Re in P63/mmc, #194, dilute limit of Hf doping by ML-r²SCAN -> enthalpy of dissolution of the solute from its elemental form 0.28 eV
Ta2ZrSe10 in P63/m, #176 by ML-HSE06 with spin-orbit coupling where it matters, averaged at 300 K -> average hole effective mass (HSE06) 1.33 m_0
CeAsO4 in P21/c, (001) surface by ML-r²SCAN -> E_ad of H using r²SCAN -0.06 eV
Na2TlAsS4 in Pmn21 by ML-HSE -> estimated energy gap 2.54 eV
YSbSe3 in P21/m, #11 by ML-r²SCAN+rVV10 -> estimated energy gap 1.06 eV
LaB3O6 in Cmcm, #63 by ML-r²SCAN -> shear modulus μ 71 GPa
monolayer BiOI on Td-WTe2 by ML-r²SCAN+rVV10 with HSE06 band edges (remark: this method failed a lab check) -> Schottky barrier Φ_n -0.10 eV
interface of GaP1−xSbx (x = 0.75) with MgS0.3125Se0.5625Te0.125 grown on InP(110) by ML-HSE06 + spin-orbit coupling (remark: this method failed a lab check) -> valence band offset ΔE_v (positive if lower in the second layer) 2.11 eV
amorphous iron-cobalt-boron alloy (57 at.% Fe, 19 at.% Co and 24 at.% B) by ML-r²SCAN (remark: a learned potential made the glass; the modulus is about 15% above a fully relaxed glass's) -> modulus of elasticity in tension 188 GPa
NaCoO2 (0 0 1) surface in P4/nmm, #129 by ML-r²SCAN -> ionization energy 3.18 eV
Zr3Fe4Al4 in Immm, (121) surface by an ML model of the study of adsorption in HSE06 (starting from r²SCAN+rVV10's structures) -> E_ads of CO (HSE06) -2.19 eV
AlGeSiP in Cc by ML-r²SCAN -> r2SCAN-calculated ε_inf 10.8